Estimates, from a fitted model

# ML-estimated band-gap energy [eV]
Rb3As3Be3Sb4Ge3: 0.84
Zr2ScTl4SbS9: 1.49
RbAlC₂: 1.85
Al2Ag2Bi2S3Br8: 2.01
InLiO₁₂Cl₄: 6.25
In0.3Ga0.7AgTe2: 1.18
Sb3Tl2Se2: 0.63
tetragonal BeGa₂S₄ (I-4): 3.96
SrTi(AlS3)2: 1.83
Cd0.01Ga0.99P0.99Se0.01: 2.28
Sr₄Bi₃S₈Cl: 1.36
V₀.₈₅Nb₀.₁₅S₃: 1.08
KYb0.94Y0.06SiS4 (P21): 2.21
barium tetrathiophosphate: 3.44
Ba₃Ge₀.₇Bi₂.₃Se₈: 0.84
Cs2SnBr0.97I5.03: 1.36